* Si0.75Y0.15Ta0.1Ox glass: ML-r2SCAN (remark: a learned potential made the glass) formation energy -3.0 eV/atom
* amorphous tin tungsten oxide (Sn0.62W0.38O2.38): ML-r2SCAN (remark: a learned potential made the glass) static dielectric constant 13
* LaGaO3(100) (Pnma) on PdSe2(001) (Pbca): ML-r2SCAN+rVV10 with HSE06 band edges valence band discontinuity ΔE_v (positive if higher in LaGaO3) -2.4 eV
* AuSbF2 [C2]: ML-r2SCAN+rVV10 modulus of rigidity 11 GPa